ML-r2SCAN meta-GGA gives Y2Fe3Co14 (R-3m) a bare plasma frequency ωpl of 3.54 eV.

ML-r²SCAN+rVV10 predicts that Fddd TiGe2(010) on R-3c Ti2O3(01-12), fit 2 (remark: this method failed a lab check) has a W_sep of 1.38 J/m².

ML-r²SCAN+rVV10 gives Hf(10-10)/WSi2N4 monolayer a Wad (unrelaxed) of 0.65 J/m².

ML-r2SCAN meta-GGA gives a Mg3La/InAlAs2(001) Schottky contact a specific interfacial energy of -0.99 J/m².